Machine-learning estimates, not calculations

When P4/mbm Hf3Ge2(111) on P63/mmc Ta2GaC(0001) is calculated with ML-estimated r²SCAN+rVV10, the ideal work of separation is 4.13 J/m².
We ran ML-estimated r²SCAN+rVV10 on a film of Pt(111) on Xe(111) (remark: this method failed a lab check: work of separation) and found that its ideal work of separation is 0.34 J/m².